Surrogate-model predictions

We ran surrogate HSE06 hybrid DFT on Sc incorporated on the W sublattice complexed with Sc incorporated on the W sublattice in 2H-WS2 (P6_3/mmc) (remark: shallow levels aren't counted) and found that its (1-/2-) level relative to the valence band maximum is 0.39 eV. We ran estimated HSE06 hybrid DFT on a Zr vacancy complexed with the Fe interstitial in monoclinic ZrO2 (remark: shallow levels aren't counted) and found that its (1+/0) level relative to the valence band maximum is 1.49 eV. We ran ML-predicted HSE06 hybrid DFT on antisite Al on the O sublattice complexed with the H interstitial in alpha-Al2O3 (R-3c) (remark: shallow levels aren't counted) and found that its (0/2-) level relative to the valence band maximum is 6.53 eV. We ran surrogate HSE06 hybrid DFT on Sc on Ga's site next to Ta on Ga's site in β-Ga2O3 (C2/m) (remark: shallow levels aren't counted) and found that its (2+/1+) level relative to the valence band maximum is 3.32 eV. We ran ML-predicted HSE06 hybrid DFT on Mg on Y's site next to Zn on Y's site in cubic Y2O3 (Ia-3) (remark: shallow levels aren't counted) and found that its (2-/4-) level relative to the valence band maximum is 5.57 eV. We ran ML-estimated HSE06 hybrid DFT on Be incorporated on the Mg sublattice complexed with the Li interstitial in MgO (magnesium oxide) (remark: shallow levels aren't counted) and found that its (2+/1+) level relative to the valence band maximum is 0.04 eV. When Hf incorporated on the Al sublattice complexed with the Li interstitial in AlN (aluminum nitride) is calculated with ML-HSE06 hybrid DFT (remark: shallow levels aren't counted), the (1+/0) level relative to the valence band maximum is 4.54 eV. When a Pd substitutional complexed with the F interstitial in Ge is calculated with ML-HSE06 hybrid DFT (remark: shallow levels aren't counted), the (1-/2-) level relative to the valence band maximum is 0.72 eV. When P incorporated on the Si sublattice complexed with Sb incorporated on the Si sublattice in 4H-SiC (P6_3mc) is calculated with ML-HSE06 hybrid DFT (remark: shallow levels aren't counted), the (2+/0) level relative to the valence band maximum is 2.85 eV. We ran ML-predicted HSE06 hybrid DFT on Mo incorporated on the Si sublattice complexed with the Co interstitial in Si2N2O (Cmc2_1) (remark: shallow levels aren't counted) and found that its (1-/2-) level relative to the valence band maximum is 6.15 eV. We ran ML-predicted HSE06 hybrid DFT on a K substitutional complexed with a Se substitutional in Si (remark: shallow levels aren't counted) and found that its (2+/1+) level relative to the valence band maximum is 0.01 eV. We ran ML-estimated HSE06 hybrid DFT on F on As's site next to Nb on Ga's site in zinc-blende GaAs (F-43m) (remark: shallow levels aren't counted) and found that its (0/2-) level relative to the valence band maximum is 1.29 eV. When As incorporated on the N sublattice complexed with Y incorporated on the Ga sublattice in GaN (gallium nitride) is calculated with ML-predicted HSE06 hybrid DFT (remark: shallow levels aren't counted), the (4+/2+) level relative to the valence band maximum is 0.02 eV. We ran ML-HSE06 hybrid DFT on Ca on In's site next to Ga on In's site in bixbyite In2O3 (Ia-3) (remark: shallow levels aren't counted) and found that its (1+/0) level relative to the valence band maximum is 0.42 eV. We ran estimated HSE06 hybrid DFT on Zr incorporated on the Ge sublattice complexed with the H interstitial in α-quartz GeO2 (P3_121) (remark: shallow levels aren't counted) and found that its (1+/1-) level relative to the valence band maximum is 4.55 eV. When Ag incorporated on the Hf sublattice complexed with Ca incorporated on the Hf sublattice in monoclinic HfO2 (P2_1/c) is calculated with estimated HSE06 hybrid DFT (remark: shallow levels aren't counted), the (1-/2-) level relative to the valence band maximum is 1.58 eV. When Ge incorporated on the In sublattice complexed with N incorporated on the P sublattice in InP (indium phosphide) is calculated with estimated HSE06 hybrid DFT (remark: shallow levels aren't counted), the (0/1-) level relative to the valence band maximum is 1.35 eV. When Ga on S's site next to a vacancy of S in 2H-MoS2 (P63/mmc) is calculated with ML-HSE06 hybrid DFT (remark: shallow levels aren't counted), the (1-/2-) level relative to the valence band maximum is 1.23 eV. When Al incorporated on the Zn sublattice complexed with Nb incorporated on the Zn sublattice in zincblende ZnS (F-43m) is calculated with ML-HSE06 hybrid DFT (remark: shallow levels aren't counted), the (1+/0) level relative to the valence band maximum is 2.62 eV. When S on O's site next to interstitial Cl in HfSiO4 (I41/amd) is calculated with ML-estimated HSE06 hybrid DFT (remark: shallow levels aren't counted), the (1-/3-) level relative to the valence band maximum is 6.93 eV. When an As substitutional complexed with a Zr substitutional in diamond (C) is calculated with ML-HSE06 hybrid DFT (remark: shallow levels aren't counted), the (2+/1+) level relative to the valence band maximum is 0.67 eV. When Ag incorporated on the Hf sublattice complexed with As incorporated on the Hf sublattice in ordered Hf0.5Zr0.5O2 (Pc) (ordered alloy) is calculated with ML-HSE06 hybrid DFT (remark: shallow levels aren't counted), the (4-/6-) level relative to the valence band maximum is 5.19 eV. We ran ML-HSE06 hybrid DFT on a N vacancy complexed with a N vacancy in β-Si3N4 (remark: shallow levels aren't counted) and found that its (2-/3-) level relative to the valence band maximum is 5.35 eV. When Ga on Si's site next to P on O's site in α-quartz SiO2 (P3221) is calculated with ML-HSE06 hybrid DFT (remark: shallow levels aren't counted), the (1-/2-) level relative to the valence band maximum is 5.49 eV. We ran ML-predicted HSE06 hybrid DFT on Si incorporated on the Sn sublattice complexed with Ta incorporated on the Sn sublattice in cassiterite (SnO2) (remark: shallow levels aren't counted) and found that its (2+/1+) level relative to the valence band maximum is 0.21 eV. We ran estimated HSE06 hybrid DFT on Ta incorporated on the Ca sublattice complexed with a F self-interstitial in fluorite CaF2 (remark: shallow levels aren't counted) and found that its (2-/3-) level relative to the valence band maximum is 9.42 eV. When C incorporated on the N sublattice complexed with Zr incorporated on the B sublattice in zincblende BN is calculated with ML-estimated HSE06 hybrid DFT (remark: shallow levels aren't counted), the (1+/0) level relative to the valence band maximum is 0.48 eV. When Al incorporated on the Cu sublattice complexed with an O vacancy in Cu2O (copper oxide) (Pn-3m) is calculated with estimated HSE06 hybrid DFT (remark: shallow levels aren't counted), the (1+/0) level relative to the valence band maximum is 1.3 eV. We ran ML-HSE06 hybrid DFT on Si incorporated on the O sublattice complexed with the Ni interstitial in hexagonal La2O3 (P-3m1) (remark: shallow levels aren't counted) and found that its (1-/2-) level relative to the valence band maximum is 3.69 eV. When Ba incorporated on the Si sublattice complexed with the F interstitial in zincblende Si0.5Ge0.5 (ordered alloy) is calculated with surrogate HSE06 hybrid DFT (remark: shallow levels aren't counted), the (1+/1-) level relative to the valence band maximum is 0.36 eV. We ran ML-predicted HSE06 hybrid DFT on Ta incorporated on the Ga sublattice complexed with an O self-interstitial in InGaZnO4 (indium gallium zinc oxide) (P2/m) (ordered alloy) (remark: shallow levels aren't counted) and found that its (2+/0) level relative to the valence band maximum is 1.77 eV.